ML-DFT-HSE06 gives $\mathrm{B_{Ge}}$ in Ge$_{5}$O$_{25}$As$_{6}$ [No. 148] (remark: further charges may be stable) a transition level above valence band (0/-1) of 1.3 eV.